Estimated by a model fitted to DFT

According to ML-predicted DFT-HSE06, the Be_In–Y_In complex in InGaZnO4 (space group P2/m) (an ordered alloy) (remark: shallow levels aren't counted) has a transition level above valence band (+1/0) of 0.47 eV.
According to ML-predicted DFT-HSE06, the Be_Ga–K_i complex in zinc-blende GaSb (space group F-43m) has a binding energy (positive if they attract) (Fermi level at the conduction band's bottom) of 0.27 eV.
At the ML-estimated DFT-HSE06 level, the Fe_Zn–Va_Zn complex in sphalerite ZnSe (remark: shallow levels aren't counted) shows a transition level below conduction band (-1/-2) of 1.4 eV.
At the ML-predicted DFT-HSE06 level, the Ca_B–Ti_B complex in h-BN (space group P6_3/mmc) shows a binding energy (positive if they attract) (Fermi level at the valence band's top) of 0.49 eV.
At the ML-predicted DFT-HSE06 level, Ru hopping between interstitial positions in θ-Al2O3 (space group C2/m) (q = 0) shows a migration barrier of 0.69 eV.
According to surrogate DFT-HSE06, the Cu_Ga–Mn_Ga complex in wurtzite GaN has a binding energy (positive if they attract) (Cu_Ga(-1) + Mn_Ga(+1) → Cu_Ga–Mn_Ga(0)) of 0.96 eV.
At the estimated DFT-HSE06 level, the As_Te–Se_Te complex in zinc-blende CdTe (space group F-43m) shows a binding energy (positive if they attract) (As_Te(+1) + Se_Te(0) → As_Te–Se_Te(+1)) of 0.16 eV.
At the ML-DFT-HSE06 level, interstitial Cr next to interstitial Ni in diamond cubic Si (space group Fd-3m) shows a binding energy (positive if they attract) (Cr_i(0) + Ni_i(0) → Cr_i–Ni_i(0)) of 0.3 eV.
According to ML-estimated DFT-HSE06, the Al_Zn–Zn_i complex in wurtzite ZnO (space group P6_3mc) has a binding energy (positive if they attract) (Fermi level at the valence band's top) of -1.08 eV.
At the ML-predicted DFT-HSE06 level, the B_Ge–Ga_Ge complex in alpha-quartz GeO2 (remark: shallow levels aren't counted) shows a transition level above valence band (0/-1) of 1.78 eV.
At the ML-predicted DFT-HSE06 level, the Re_In–Sn_In complex in bixbyite In2O3 (space group Ia-3) (remark: shallow levels aren't counted) shows a transition level below conduction band (+5/+4) of 1.68 eV.
According to estimated DFT-HSE06, the C_O–Na_i complex in monoclinic HfO2 (space group P2_1/c) (remark: shallow levels aren't counted) has a transition level below conduction band (+7/+5) of 3.88 eV.
According to surrogate DFT-HSE06, Va_Zr-mediated Fe_Zr diffusion in monoclinic ZrO2 (space group P2_1/c) (q = 0) has a migration barrier of 2.92 eV.
According to ML-estimated DFT-HSE06, the Al_Si–N_i complex in 4H-SiC has a binding energy (positive if they attract) (Fermi level at the valence band's top) of 1.42 eV.
According to surrogate DFT-HSE06, Fe on Al's site next to a vacancy of N in wurtzite AlN (space group P63mc) has a binding energy (positive if they attract) (Fe_Al(-1) + v_N(-1) → Fe_Al–v_N(-2)) of 1.5 eV.
At the ML-predicted DFT-HSE06 level, C on Mg's site next to interstitial Cu in MgO (space group Fm-3m) shows a binding energy (positive if they attract) (C_Mg(-2) + Cu_i(-1) → C_Mg–Cu_i(-3)) of 3.96 eV.